Estimates only: a machine-learned model predicted what each named method would give, and no value below is a calculation or measurement. Some random noise has been added.

If you need the binding energy (positive if they attract) (between neutral defects) for an Au–Ti defect pair (Au_{Ga}–Ti_{i}) in gallium nitride, ML-predicted DFT-HSE06 gives 5.28 eV.
This section concerns a layer of Mg (0001) on a substrate of TiN (001) with 1.22 ML of Cl sandwiched between them (remark: this method has passed no lab check, and failed one on pairs that react), whose relaxed separation energy per unit area in ML-predicted r2SCAN+rVV10 is about 0.58 J/m^2.
With ML-predicted r2SCAN+rVV10, the relaxed film-substrate work of separation for the Na (110)-on-Sc$_2$O$_3$ (110) interface carrying 3.7 Cl atoms per square nanometre (remark: this method failed a lab check: a work of adhesion's change between two substrates) is 0.8 J/m^2.
The entry for a substitutional Be atom at the RhSi/Ge (001) interface (remark: an idealized interface) records the ML-predicted DFT-r2SCAN interface segregation energy as -1.2 eV.
Q: What is the ML-predicted r2SCAN+rVV10 interfacial work of separation (both surfaces relaxed, impurity retained by the one that binds it more strongly) for ZnO (10$\bar{1}$0) coated with Pt (001), with F impurities at 2.4e14 cm⁻² at the boundary (remark: this method failed a lab check: a work of adhesion's change between two substrates)? A: 1.57 J/m^2.
